Properties predicted by machine learning for real and hypothetical materials (not simulated directly).

Within ML-r2SCAN meta-GGA, Al<sub>2</sub>O<sub>3</sub> with an OsRe overlayer (remark: a learned potential made the glass) is found to have an unrelaxed work of adhesion of 1.93 J m-2.
Ta3Ni on amorphous HfO2 was studied in ML-r2SCAN meta-GGA (remark: a learned potential made the glass), where its unrelaxed work of adhesion equals 3.27 J m-2.